* Bi1 Br3 Se4 W2 (P312, no. 149), As_Se: an ML model of the study of a defect (r²SCAN+rVV10, against HSE06's band edges) (remark: further charges may be stable) defect formation energy (DFE) with EF at the center of the band gap, under defect-favoring growth conditions 0.38 eV
* TiO (P63/mmc), (10-11) surface: ML-r2SCAN meta-GGA WF 3.28 eV